ML estimates for materials that may not exist (not calculations)

We ran ML-r2SCAN meta-GGA on monoclinic TaMn₅C₆ (No. 12) and found that its shear modulus is 165 GPa.

When tetragonal SmAlO₃ (No. 137) is calculated with ML-r2SCANh, the ε(0) is 20.1.

We ran ML-r2SCAN meta-GGA on the trigonal Sr₂₄W₅CrO₃₆(0001) surface (No. 147) and found that its E_surf is 0.78 J/m2.

We ran ML-r2SCAN+rVV10 with HSE06 band edges on P21/c Ag2SiS3(001) on P-3m1 SrHg2N2(0001) and found that its valence band offset of the film with respect to the substrate is -0.80 eV.

When Ga2NiAg4Ge2S10 (P-42m) is calculated with ML-r2SCAN meta-GGA, the shear modulus is 19.2 GPa.

When the trigonal InTiO(0001) surface (No. 150) is calculated with ML-r2SCAN meta-GGA, the E_surf is 0.50 J/m2.

When hexagonal Nb₄GaC₃ (No. 194) is calculated with ML-r2SCAN meta-GGA, the electrical resistivity at 300 K is 37.1 micro-ohm cm.

We ran ML-r2SCAN meta-GGA on monoclinic MgPd₁₅B₈ (No. 8) and found that its bulk modulus is 172 GPa.

When tetragonal Ta₄GaGe (No. 124) is calculated with ML-r2SCAN meta-GGA, the shear modulus is 123 GPa.

When monoclinic Cs₃K₂Ni₅F₁₅ (No. 4) is calculated with ML-r2SCAN+U, the hole mass is 27.0 m₀.

When interstitial H in CaMoO4 (I41/a) is calculated with ML-DD-RSH-CAM (remark: further charges may be stable), the acceptor level (0/−1) above E_v is 5.72 eV.

When monoclinic Sr₃Mo₂O₇ (No. 15) is calculated with ML-r2SCAN+U, the shear modulus is 69 GPa.

We ran ML-HSE06 hybrid DFT on the monoclinic Cr₂LiVCl₆(131) surface (No. 12) (from the bulk band edges) and found that its ionization potential (IP) is 5.98 eV.

When a film of Ca₂Si(100) (Pnma) on Cu(100) (Fm3̄m) is calculated with ML-r2SCAN+rVV10 (remark: this method failed a lab check), the interfacial work of separation is 1.79 J/m2.

We ran ML-HSE06 with spin–orbit coupling on Al₀.₄₃₇₅Ga₀.₅₆₂₅As₀.₈₁₂₅Sb₀.₁₈₇₅/Al₀.₅₆₂₅In₀.₄₃₇₅As (substrate: In₀.₂₅Al₀.₇₅As(001)) (remark: this method failed a lab check) and found that its valence band offset of the first layer with respect to the second layer is 0.27 eV.

We ran ML-r2SCAN+rVV10 on TiCl₂ in bilayer form (remark: this method failed a lab check) and found that its work of adhesion is 0.198 J/m2.

When monoclinic SrNb₂O₆ (No. 12) is calculated with ML-r2SCANh, the predicted energy gap is 5.11 eV.

When Cu₃Sn(001) (Pmmn) on top of TeO₃(101̄1) (R3̄c) is calculated with ML-r2SCAN+rVV10 with HSE06 band edges (remark: this method failed a lab check), the Φ_Bn is -0.25 eV.

When hexagonal TiCuGa (No. 187) is calculated with ML-r2SCAN meta-GGA, the plasma energy is 3.41 eV.

When rhombohedral Zr₂FeNiSb₂ (No. 160) is calculated with ML-r2SCAN meta-GGA, the electron effective mass is 1.47 m₀.

When Sr3Ca3Sb2N2 (P63/mmc) is calculated with ML-r2SCAN+rVV10, the predicted energy gap is 1.16 eV.

We ran ML-HSE06 hybrid DFT on As incorporated on the Te sublattice (As_Te) in monoclinic AgZnGaTe₃ (No. 8) (remark: further charges may be stable) and found that its acceptor level (0/−1) above E_v is 0.04 eV.

We ran ML-r2SCAN+rVV10 on a film of ZnS(110) (F4̄3m) on AgGaTe₂(110) (I4̄2d) (remark: this method failed a lab check) and found that its interfacial work of separation is 0.38 J/m2.

When O incorporated on the S sublattice (O_S) in hexagonal La₃MnBS₇ (No. 173) (under the most favorable growth conditions for the defect) is calculated with ML-r2SCAN with HSE06 band edges (remark: further charges may be stable), the formation energy for E_F in the middle of the band gap is 1.21 eV.

When Ge vacancy in GaGe2As (R3m) is calculated with ML-HSE06 hybrid DFT (remark: further charges may be stable), the acceptor level (0/−1) above E_v is 0.21 eV.

We ran ML-r2SCAN+rVV10 on Sc(0001)/WSe₂ monolayer and found that its energy per unit area to separate the interface into unrelaxed slabs is 1.82 J/m2.

When La₀.₅Bi₀.₅Sc₀.₂₅Lu₀.₇₅O₃/PbHfO₃ (substrate: PbHfO₃(001)) is calculated with an ML model of a dielectric-dependent hybrid with spin–orbit coupling (remark: this method failed a lab check), the valence band offset of the first layer with respect to the second layer is -0.02 eV.

We ran ML-r2SCAN meta-GGA on the tetragonal Ca₂GaCu₂(211) surface (No. 127) and found that its work function is 3.11 eV.

When CaSnO3/PbSnO3 on KSb0.25Nb0.75O3(001) is calculated with an ML model of a dielectric-dependent hybrid with spin–orbit coupling (remark: this method failed a lab check), the valence band offset of the first layer with respect to the second layer is -1.28 eV.

We ran ML-HSE06 hybrid DFT on Ga4Sb3P (P3m1) and found that its predicted energy gap is 0.32 eV.

When a missing Hf atom (V_Hf) in cubic Bi₁₂HfO₂₀ (No. 197) (under the most favorable growth conditions for the defect) is calculated with ML-r2SCAN with HSE06 band edges (remark: further charges may be stable), the formation energy for E_F in the middle of the band gap is 1.56 eV.

We ran an ML model of a dielectric-dependent hybrid with spin–orbit coupling on Pb₀.₅Sr₀.₅HfO₃/KTaO₃ (substrate: K₀.₅Na₀.₅Nb₀.₅Sb₀.₅O₃(001)) (remark: this method failed a lab check) and found that its valence band offset of the first layer with respect to the second layer is 1.12 eV.